Estimates, from a fitted model

# ML-estimated thermal conductivity [W/mK]; ML-estimated volume per atom [Å³]; ML-estimated bulk modulus B [GPa]; ML-estimated elastic modulus E [GPa]
LaBe2Sb2 18.2 21.9 70 97
TaAg3Te4 1.13 30.9 20.1 26.2
Gd1.38Yb0.62Ge2O7 3.22 13.22 135 149
Eu2Ta3SnPd2Rh 5.7 20.0 118 123
CaLaCO 3.06 18.60 83 104
Tl2Se3 0.54 28.1 22.2 23.7
Sb1.7V0.3O3 1.77 15.68 39.5 61
La2SF4 2.83 16.23 87 111
Ta3Sb2Tl9Se15 0.325 28.8 25.7 26.8